# Surrogate-model predictions (not calculations)

the barium hafnium chloride BaHfCl6 (R-3) was studied in ML-r2SCAN+rVV10, where its predicted energy band gap equals 4.46 eV. Within ML-r²SCAN, YC3N5 (P21/c) is found to have a predicted energy band gap of 2.58 eV.